Estimated by a model fitted to DFT

- lanthanum(III) oxide (P3̄m1, no. 164), tantalum interstitial migration, hexagonal, doubly positive: estimated r2SCAN meta-GGA migration barrier 1.72 eV
- zirconium oxide (P4₂/nmc, no. 137), tungsten interstitial migration, tetragonal, triply positive: ML-predicted r2SCAN meta-GGA migration barrier 2.39 eV
- GeO2 (P42/mnm), B migration by the interstitial mechanism, rutile, charge +3: estimated HSE06 hybrid DFT migration barrier 1.02 eV
- disilicon dinitride oxide (Cmc2₁, no. 36), carbon interstitial migration, orthorhombic, net charge 0: estimated r2SCAN meta-GGA migration barrier 1.93 eV
- gallium(III) arsenide (F4̄3m, no. 216), tungsten interstitial migration, zinc-blende, singly positive: ML-predicted HSE06 hybrid DFT migration barrier 1.35 eV
- Ge (Fd-3m), Cu migration by the interstitial mechanism, diamond-cubic, charge +2: estimated r2SCAN meta-GGA migration barrier 0.2 eV
- boron monoarsenide (F4̄3m, no. 216), boron-vacancy-assisted migration of boron-site niobium, zinc-blende, singly positive: ML-r2SCAN meta-GGA migration barrier 3.97 eV
- carborundum (P6₃mc, no. 186), carbon-vacancy-assisted migration of carbon-site zirconium, 4H, net charge 0: ML-predicted r2SCAN meta-GGA migration barrier 4.77 eV
- BeO (P63mc), Cr migration by the interstitial mechanism, wurtzite, charge +2: estimated r2SCAN meta-GGA migration barrier 1.88 eV
- aluminium arsenide (F4̄3m, no. 216), antimony interstitial migration, zinc-blende, singly negative: estimated r2SCAN meta-GGA migration barrier 0.96 eV
- yttrium(III) oxide (Ia3̄, no. 206), yttrium-vacancy-assisted migration of yttrium-site boron, bixbyite, triply negative: ML-predicted r2SCAN meta-GGA migration barrier 2.15 eV
- ordered Hf₀.₅Zr₀.₅O₂ (Pc, no. 7), bismuth interstitial migration, ordered ferroelectric, singly positive: ML-estimated r2SCAN meta-GGA migration barrier 1.36 eV
- boron nitride (P6₃/mmc, no. 194), ruthenium interstitial migration, hexagonal, singly positive: estimated r2SCAN meta-GGA migration barrier 0.51 eV
- CdTe (F-43m), W migration by the vacancy mechanism, zinc-blende, on Cd's site, paired with a vacancy of Cd, charge +2: ML-r2SCAN meta-GGA migration barrier 1.97 eV
- ZnO (P63mc), In migration by the interstitial mechanism, wurtzite, charge +3: ML-estimated r2SCAN meta-GGA migration barrier 1.1 eV